Surrogate-model predictions

* 4H-SiC, Pd_Si substitutional defect and C on the Si sublattice on neighbouring sites: ML-predicted HSE06 binding energy associated with C_Si(0) + Pd_Si(-1) → C_Si–Pd_Si(-1) 0.3 eV